# Predictions of a model fitted to DFT for real and hypothetical materials (not simulated directly)

[ML-r2SCAN and r2SCAN+rVV10] calcium cadmium selenide CaCd3Se4 in C222_1: static dielectric constant ε0 = 9.2
[ML-r²SCAN] MgMnCoSi in F-43m, (331) surface: E_vac − EF = 3.46 eV
[ML-r2SCAN+rVV10] Zr8AlGaSe8S8 in P4_2/mmc, V_Se^× defect, Se-rich: ΔEf = 3.34 eV
[ML-r2SCAN with HSE06 band edges] Ga2AsSb(001) covered by Nb3Ge (remark: this method failed a lab check): barrier height ΦBn = 0.14 eV
[ML-r²SCAN] niobium ruthenium silicide Nb7Ru6Si8 in P6/m, (21-31)-oriented surface: surface energy = 2.43 J m⁻²
[ML-HSE06] barium silver lutetium telluride BaAgLuTe3 in P2_1/m: high-frequency dielectric constant ε∞ = 7.30
[ML-r2SCAN+rVV10 with HSE06 band edges] HfTe2 contact to single-layer HfSe2 (remark: this method failed a lab check): barrier height ΦBn = 0.26 eV
[ML-r2SCAN+rVV10] Ho(10-11) (P6_3/mmc)/La3TaO7(110) (Cmcm) interface (remark: this method failed a lab check): work of separation = 1.81 J m⁻²
[ML-r²SCAN] hydrogen in hexagonal close-packed cobalt at 650 K: intergranular segregation free energy = -0.17 eV
[ML-r2SCAN+rVV10 with HSE06 band edges] RuAl(100) (Pm-3m)/SiB3(010) (Imma) interface (remark: this method failed a lab check): barrier height ΦBn = 0.83 eV
[ML-HSE06] SiAs4Se8 in P-1: predicted band gap = 1.67 eV
[ML-r²SCAN] CuAu on amorphous Al2O3 (remark: a learned potential made the glass; this method failed a lab check): effective workfunction Φ_eff = 4.61 eV
[ML-r²SCAN] intermetallic La2MnPd9 in P4/mmm: predicted band gap = 0.00 eV
[ML-r²SCAN] indium iron gallium oxide In2FeGaO6 in R3: shear modulus of elasticity = 77 GPa
[an ML model of a learned potential] amorphous Sb60Mg40 oxide: specific mass = 4.20 g/cm^3
[ML-r²SCAN] scandium dihydrogen phosphate (Sc(H2PO4)3) in P-1, at 300 K: κL (isotopically pure) = 1.68 W/m-K
[ML-r²SCAN] TmZnSn2 in P4/nmm: electron-phonon resistivity at 300 K = 26.8 μΩ·cm
[ML-r²SCAN] intermetallic SrLa2Cu in P4/mmm: plasma energy = 3.02 eV
[ML-r2SCAN+rVV10] In2GaTe4Se(10-11) surface in P-3: surface energy = 0.31 J m⁻²
[ML-r²SCAN] glassy W0.38Nb0.33Ta0.22Pb0.07O2.59 (remark: a learned potential made the glass): low-frequency dielectric constant = 15.5
[an ML model of a dielectric-dependent hybrid + spin-orbit coupling] AgTa0.75Nb0.25O3/Ca0.5Pb0.5SnO3 on Ba0.5Ca0.5SnO3(001) (remark: this method failed a lab check): CBO (Ca0.5Pb0.5SnO3 − AgTa0.75Nb0.25O3) = 0.51 eV
[ML-r2SCAN+rVV10] amorphous Si45B18H25C12 at 2.202 g/cm³ (remark: a learned potential made the glass): modulus of elasticity = 115 GPa
[ML-HSE06, on the structure from r2SCAN+U+rVV10] manganese tungsten oxide Mn3WO6 in R3: high-frequency dielectric constant ε∞ = 4.87
[ML-r2SCAN with HSE06 band edges] InGaP2 in R3m, interstitial P (remark: further charges may be stable): charge-state transition level (0/−) referenced to the VBM = 1.02 eV